Neural-network predictions for possibly hypothetical materials:

We ran ML-r²SCAN+rVV10 on trigonal Sb2Co (P-31m) and found that its predicted band gap is 0.00 eV.